Estimates, from a fitted model

Columns: ML-estimated band-gap energy [eV]; ML-estimated coefficient of thermal conductivity [W/(m K)]
BiSbTeS2 (space group R-3m) is 0.37 0.73
Ni10Ge16(B2O17)3 is 4.1 4.03
MnC2S1.98Se0.02N2 is 4.2 3.66
MgYAgSe3 is 2.2 1.03
HfO1.52Se0.48 is 3.4 5.1
Al0.06Ga0.94N is 3.4 43.6
BrTaN2 is 1.8 6.5
Ba3Sn4Au2O3F14 is 3.2 0.96
In5V3Te9S6 is 0.9 0.89
K2TiGeO5 is 4.0 2.48
RbNa8Ga3P5.4As0.6 is 1.5 1.32
K2ZnSnSe4 is 2.3 0.91
CdSiCl6 (space group R-3, No. 148) is 5.4 1.03
Ba0.6Sr0.4S is 3.9 3.29
CdH4Br2N4O2 is 3.7 0.94
K3Ga3Sn7S20 is 2.6 1.12
YNaOS is 4.6 4.84
Sr0.7Ba0.3Nb2O6 is 3.5 1.89
WS1.94Se0.06 is 2.1 83
NdSr2NbO6 is 3.9 1.82
Sn0.06Ga0.94O is 3.3 7.1
Mo3C9Te22 is 0.9 2.69
SiSb0.96As0.04Te3 is 0.61 0.78
Ba2CuMoO6 is 2.0 2.31
B3H10PO (space group Pnma, No. 62) is 6.7 2.49
Sb5MoS4 is 0.74 1.69
Hg(Al15S23)2 is 3.6 2.51
Mg4GaAgSe6 is 2.6 1.06
IrSb1.98Bi0.02 is 0.69 9.9
BaAg4N2 is 0.9 0.93
H4IN2ClO is 3.6 1.02
CsB(IO3)4 is 4.0 0.92